Values estimated by a neural network:

[ML-DFT (r2SCAN)] Zn₂Ag₄InSn₃ (P-4m2, no. 115): mean sound speed = 1.5 km s⁻¹
[ML-r²SCAN+rVV10] Ag₂As₂O₅F₂ (C2/c, no. 15): mean sound speed = 1.8 km s⁻¹
[ML-DFT (r2SCAN)] PdAl₆Bi₂ (P-62m, no. 189): mean sound speed = 1.9 km s⁻¹
[ML-DFT (r2SCAN)] Ni5As (C2/m): mean sound speed = 3.1 km s⁻¹